Surrogate-model predictions

## P4/nmm Bi2OS2(001) on P21/c La2Si2O7(001)
surrogate r2SCAN+rVV10 results
work of separation: 0.53 J/m²

## cubic Lu2O3 (110) with a cubic RuAl (110) overlayer
surrogate r2SCAN+rVV10 results
remark: this method failed a lab check: work of separation
work of separation: 1.44 J/m²

## P4/mmm FeNi(100) on P6/mmm VB2(10-11)
surrogate r2SCAN+rVV10 results
work of separation: 3.95 J/m²

## cubic Cu3Au (100) with a hexagonal VB2 (10-12) overlayer
surrogate r2SCAN+rVV10 results
work of separation: 3.85 J/m²